Compound & Space group & System & Theory & Remark & Result \\
\hline
TiC(100)/CaSO$_4$(100) interface & - & - & ML-r2SCAN+rVV10 & this method failed a lab check & work of interfacial separation 0.43 J/m2 \\
Bi$_2$CaSrKCs & Pmm2, No. 25 & - & ML-r2SCAN+rVV10 & - & hole effective mass m$_p$* 1.54 mₑ \\
BaPbCoUO6 & R3m & - & ML-r2SCAN+U & - & conduction-band effective mass 14.4 mₑ \\
beryllium phosphide(2 1 0) slab & P-42$_1$m, No. 113 & from the bulk band edges & ML-r2SCAN+rVV10 & - & ionisation energy 5.00 eV \\
Au2Cu3Si & Fd-3m & - & ML-r2SCAN meta-GGA & - & bulk resistivity at room temperature 19.7 μΩ cm \\
germanium monosulfide & R3m, No. 160 & - & ML-HSE06 with spin-orbit coupling where it matters, averaged at 300 K, over all directions & - & average hole effective mass (HSE06) 0.284 mₑ \\
GaPtPdTi & R-3, No. 148 & - & ML-r2SCAN meta-GGA & - & modulus of rigidity (G) 38.3 GPa \\
Sc$_3$RbO$_5$(11-20) slab & P-6m2, No. 187 & - & ML-r2SCAN+rVV10 & - & ionisation energy 4.65 eV \\
amorphous Co$_{47}$Ge$_{42}$P$_{11}$ (at.%) & - & - & ML-r2SCAN meta-GGA & a learned potential made the glass; the modulus is about 15% above a fully relaxed glass's & Young's modulus of elasticity 118 GPa \\
cobalt & Fm-3m, No. 225 & manganese dissolved at low concentration & ML-r2SCAN meta-GGA & - & enthalpy of dissolution of the solute from its elemental form 0.11 eV \\
Mo$_9$Li$_4$RbIO$_{32}$ & P-1, No. 2 & - & ML-r2SCAN meta-GGA & - & conduction-band effective mass 12.7 mₑ \\
MgMoO$_4$(010)/As$_2$Se$_3$(010) & - & - & ML-r2SCAN+rVV10 with HSE06 band edges & - & hole barrier from the film into the substrate -2.27 eV \\